the rock salt-type VN(001)–Au(001) interface was studied in ML-r2SCAN+rVV10 (remark: this method failed a lab check), where its θc equals 84 °.